Machine-learning estimates, not calculations

We ran ML-estimated r2SCAN+rVV10 on P2_12_12 Pd7Se4(100)/P-31m BaSb2O6(10-12) (remark: this method failed a lab check: work of separation) and found that its interface separation energy is 1 J m-2.
When I4/mmm In(101) on Pm-3m RuAl(111) is calculated with ML-estimated r2SCAN+rVV10, the interface separation energy is 3.57 J m-2.
We ran ML-estimated r2SCAN+rVV10 on Fd-3m NdMg2(111)/Pm-3m HoRh(111) and found that its interface separation energy is 2.84 J m-2.
When P6_3/mmc Re(10-10)/P4/mmm FePt(001) is calculated with ML-estimated r2SCAN+rVV10, the interface separation energy is 5.31 J m-2.
When Fm-3m YP(100) on Pnnm PtGe2(110) is calculated with ML-estimated r2SCAN+rVV10, the interface separation energy is 1.16 J m-2.
We ran ML-estimated r2SCAN+rVV10 on P63/mmc Hf(0001) on I41/a SrMoO4(101) (remark: this method failed a lab check: work of separation) and found that its interface separation energy is 1.76 J m-2.
We ran ML-estimated r2SCAN+rVV10 on F-43m CdTe(110)/F-43m TiNiSn(110) and found that its interface separation energy is 1.4 J m-2.
We ran ML-estimated r2SCAN+rVV10 on Pm-3m CoAl(110) on Fm-3m NiO(100) (remark: this method failed a lab check: work of separation) and found that its interface separation energy is 1.34 J m-2.
We ran ML-estimated r2SCAN+rVV10 on Y(0001) bonded to VN(110) (remark: this method has passed no lab check, and failed one on pairs that react) and found that its work of interfacial separation per unit area is 3.84 J m-2.
When Pm-3m Ti3InN(111)/Fddd Ag2SO4(001) is calculated with ML-estimated r2SCAN+rVV10 (remark: this method failed a lab check: work of separation), the interface separation energy is 2.73 J m-2.
We ran ML-estimated r2SCAN+rVV10 on Pbcn W2C(101) on Fd-3m Bi2Ru2O7(111) and found that its interface separation energy is 3.63 J m-2.
We ran ML-estimated r2SCAN+rVV10 on R-3m PtTe(0001)/Im-3m Fe(111) and found that its interface separation energy is 2.59 J m-2.
We ran ML-estimated r2SCAN+rVV10 on Fm-3m BaF2(111)/I4/mmm OsAl2(001) and found that its interface separation energy is 0.83 J m-2.
We ran ML-estimated r2SCAN+rVV10 on Pnma NiGe(101) on Ccce AuSn4(001) and found that its interface separation energy is 1.55 J m-2.
When Cmcm BaPd(010) on P63/mmc C(0001) is calculated with ML-estimated r2SCAN+rVV10, the interface separation energy is 0.55 J m-2.
When Fddd RuAl2(101) on R-3c CaCO3(10-14) is calculated with ML-estimated r2SCAN+rVV10, the interface separation energy is 0.85 J m-2.
When Pm-3m ScPd3(111)/Pm-3m NdHg(111) is calculated with ML-estimated r2SCAN+rVV10, the interface separation energy is 2.8 J m-2.
When Pm-3m TiRe(110)/P-3m1 Pr2O3(0001) is calculated with ML-estimated r2SCAN+rVV10 (remark: this method failed a lab check: work of separation), the interface separation energy is 1.92 J m-2.
When Fddd TiSi2(001)/P2_1/c As2Se3(010) is calculated with ML-estimated r2SCAN+rVV10 (remark: this method failed a lab check: work of separation), the interface separation energy is 1.49 J m-2.
We ran ML-estimated r2SCAN+rVV10 on Fm-3m Pt(111)/Fm-3m PbSe(111) (remark: this method failed a lab check: work of separation) and found that its interface separation energy is 1.09 J m-2.
We ran ML-estimated r2SCAN+rVV10 on C2/m TaSb2(001)/I4/mcm Mo5Si3(100) and found that its interface separation energy is 3.72 J m-2.
We ran ML-estimated r2SCAN+rVV10 on I4/mmm NbPd3(112) on R-3m PtCoO2(0001) and found that its interface separation energy is 5.93 J m-2.
We ran ML-estimated r2SCAN+rVV10 on R3m GeTe(11-20)/R-3c AlF3(10-14) and found that its interface separation energy is 0.37 J m-2.
When Pnma Nb2C(100)/Pmc2_1 AlGaN2(010) [wurtzite (10-10)] is calculated with ML-estimated r2SCAN+rVV10 (remark: this method failed a lab check: work of separation), the interface separation energy is 3.74 J m-2.
We ran ML-estimated r2SCAN+rVV10 on Fm-3m Al(100)/Fm-3m LaBi(100) and found that its interface separation energy is 1.14 J m-2.
When Fd-3m Bi2Ir2O7(110)/R3m GeTe(11-20) is calculated with ML-estimated r2SCAN+rVV10 (remark: this method failed a lab check: work of separation), the interface separation energy is 1.16 J m-2.
We ran ML-estimated r2SCAN+rVV10 on Pnma Ru2Si(010)/P4_2/m PdS(110) (remark: this method failed a lab check: work of separation) and found that its interface separation energy is 2.23 J m-2.
We ran ML-estimated r2SCAN+rVV10 on R-3m Bi(0001)/Cmcm BaZnOS(110) (remark: this method failed a lab check: work of separation) and found that its interface separation energy is 0.51 J m-2.
We ran ML-estimated r2SCAN+rVV10 on Pm-3n Nb3Te(111)/P6_3mc Ru7B3(0001) and found that its interface separation energy is 5.27 J m-2.
We ran ML-estimated r2SCAN+rVV10 on Cr(110) bonded to Mo2N(101) (remark: this method has passed no lab check, and failed one on pairs that react) and found that its work of interfacial separation per unit area is 4.6 J m-2.
We ran ML-estimated r2SCAN+rVV10 on Pm-3m ScPd3(111)/P6_3mc BeO(0001)B (remark: this method failed a lab check: work of separation) and found that its interface separation energy is 2.03 J m-2.
We ran ML-estimated r2SCAN+rVV10 on Pnma Cr3C2(001) on I-42d CdGeAs2(101) (remark: this method failed a lab check: work of separation) and found that its interface separation energy is 2.33 J m-2.